At the ML model of the study of a defect (r²SCAN, against HSE06's band edges) level, an interstitial H atom in Bi3ScO6 (space group R-3, rhombohedral) (remark: further charges may be stable) shows an E_f(defect) at EF = (EV + EC)/2 for the most favorable chemical potentials of 0.36 eV.

At the ML-r2SCAN level, amorphous FeMoB alloy (atomic ratio Fe:Mo:B = 68:7:25) (remark: a learned potential made the glass) shows a ρ of 7.51 g/cm3.

At the ML-r²SCAN+U level, Ba3TlZnClO8 (space group Pnma, orthorhombic) (remark: without LO-TO splitting) shows a highest Γ-point phonon frequency of 773 cm⁻¹.

According to ML-r2SCAN, SrCo2Cu2 (space group I4/mmm, tetragonal) has a bare plasma frequency ωpl of 3.81 eV.

At the ML-r²SCAN+rVV10 with HSE06 band edges level, Tl(0001) on a MgF2(100) substrate shows a ΦBn of 1.61 eV.

At the ML-r²SCAN+rVV10 level, 1L-h-BN supported on Sb(0001) shows a Wad (unrelaxed) of 0.23 J/m².

According to ML-r2SCAN, amorphous Ga77Hf23 oxide (remark: a learned potential made the glass) has a static dielectric constant ε0 of 13.0.

According to ML-r²SCAN with HSE06's shift, a-Hf–La–O–N (24.5 at.% Hf, 13.2 at.% La, 49.2 at.% O and 13.1 at.% N) (remark: a learned potential made the glass; this method failed a lab check) has a predicted Tauc optical gap of 3.80 eV.

At the ML-HSE06 level, PtSnP (space group Pca21) shows a predicted energy gap of 0.00 eV.

At the ML-r2SCAN level, Cd2Sc2O5 (space group R3m) shows a low-frequency dielectric constant of 15.7.

According to ML-r²SCAN+rVV10, a-Al27.7La9.4Ca3.7O59.3 (remark: a learned potential made the glass) has an elastic modulus of 106 GPa.

According to ML-r²SCAN+rVV10, NbSe2Cl2 (space group Immm, orthorhombic) has an isotope-pure κph at T = 300 K, averaged over directions (BTE, r2SCAN) of 4.8 W m⁻¹ K⁻¹.

At the ML-r²SCAN with HSE06 band edges level, a Mg-on-Sc antisite in MgSc2Se4 (space group Fd-3m, cubic) (in the growth that favours it most) (remark: further charges may be stable) shows a formation energy with the Fermi level at midgap of 0.32 eV.

At the ML-r²SCAN+rVV10 level, 1L-SnS2 supported on RuAl(110) shows a Wad (unrelaxed) of 5.86 J/m².

According to ML-HSE06 with spin-orbit coupling where it matters, over all directions, Sr2In2SnS7 (space group P2_1/m, monoclinic) has an effective mass of electrons of 0.43 mₑ.

According to ML-r2SCAN, Li2Zn6Pt2Au5 (space group P6mm, hexagonal) has an intrinsic resistivity at 300 K of 13.4 μΩ cm.

At the ML-r²SCAN+rVV10 level, C6H4CaN2O5 (space group P2_1/c, monoclinic) shows an effective mass of electrons of 6.4 mₑ.

According to an ML model of a dielectric-dependent hybrid+SOC, Y0.5Bi0.5La0.25In0.75O3/Ba0.5Sr0.5TiO3 on LaAlO3(001) (remark: this method failed a lab check) has a hole barrier from Y0.5Bi0.5La0.25In0.75O3 into Ba0.5Sr0.5TiO3 of 0.87 eV.

At the ML-r2SCAN level, BiSc6Se3 (space group P2_1/m, monoclinic) shows a bulk modulus K of 69 GPa.

According to ML-r²SCAN+rVV10, Cr(110) on CoSi(110) (FeSi structure) (remark: this method failed a lab check) has an interfacial work of separation of 3.96 J/m².

According to ML-r2SCAN, Lu2Ni2Pt (space group P4/mbm, tetragonal) has a heat of formation of -0.73 eV atom⁻¹.

According to ML-r²SCAN on a learned potential's paths, Ni migration by the vacancy mechanism in CdNi12Ge4B3 (space group C2/m) (path: the easiest) has a barrier height for migration of 1.29 eV.

According to ML-r²SCAN+rVV10, a Mo(110)/BaSrTi2O6(110) [perovskite (100)] stack (remark: this method failed a lab check) has an interfacial work of separation of 2.36 J/m².

At the ML-r²SCAN with HSE06 band edges level, a Ca-on-Ge antisite in Ca2GeSiN4 (space group I-4, tetragonal) (remark: further charges may be stable) shows a charge-state transition level (0/+) referenced to the VBM of 1.06 eV.

At the ML-r2SCAN level, Sc25Co10Sb3As2 (space group Cmm2, orthorhombic) shows a predicted energy gap of 0.00 eV.

According to ML-r²SCAN+rVV10, a LaMg3(100)/Dy2O3(110) stack (remark: this method failed a lab check) has an interfacial work of separation of 1.37 J/m².

At the ML-r²SCAN+rVV10 level, C16H24Cl4CuN2 (space group C2, monoclinic) shows an effective mass of electrons of 23.0 mₑ.

At the ML-r²SCAN+D3 level, a-GeAsS (atomic ratio Ge:As:S = 13:26:61) (remark: a learned potential made the glass) shows an energy of formation of -0.15 eV atom⁻¹.

At the ML-r²SCAN with HSE06 band edges level, MgY/GaP(001) (remark: this method failed a lab check) shows a ΦBn of 0.87 eV.

At the ML-RPBE level, the (130) surface of Nd2Rh2Mg (space group Cmce) shows a ΔE_O (RPBE) of -1.83 eV.

According to ML-r2SCAN, ThGa2 (space group I-43m, cubic) (remark: without LO-TO splitting) has a highest Γ-point phonon frequency of 206 cm⁻¹.

According to ML-r2SCAN, Sr2Hf3Te3F10 (space group C2/c) has a bulk modulus K of 49.2 GPa.